Estimated by a model fitted to DFT

Task: estimate the estimated HSE06 result for C on O's site next to Li on Al's site in α-Al2O3 (remark: shallow levels aren't counted).
Answer: ε(+6/+5) above the valence band maximum 0.05 eV

Q: What does ML-estimated HSE06 give for an interstitial Na atom directly beside an interstitial Co atom in polar orthorhombic HfO2 (remark: shallow levels aren't counted)?
A: The transition level above valence band (+1/0) is 4.77 eV.

Task: estimate the ML-predicted HSE06 result for Sc on Ga's site next to interstitial F in beta-Ga2O3 in C2/m (remark: shallow levels aren't counted).
Answer: (0/-1) level measured from the valence band maximum 1.26 eV